Fm-3m NbN(100) on C2/m In2Ge2O7(110) by ML-r²SCAN+rVV10 with HSE06 band edges (remark: this method failed a lab check) => electron injection barrier -0.06 eV
NdZn (110) [Pm-3m]/HfO2 (110) [Fm-3m] stack by ML-r²SCAN+rVV10 with HSE06 band edges (remark: this method failed a lab check; 4f levels left out) => electron injection barrier 1.03 eV
Ta2AlC (0001) [P63/mmc]/CsICl2 (11-20) [R-3m] stack by ML-r²SCAN+rVV10 with HSE06 band edges (remark: this method failed a lab check) => electron injection barrier 1.91 eV
Pm-3n W(100) on C2/m AlNbO4(001), fit 2 by ML-r²SCAN+rVV10 with HSE06 band edges (remark: this method failed a lab check) => electron injection barrier 0.71 eV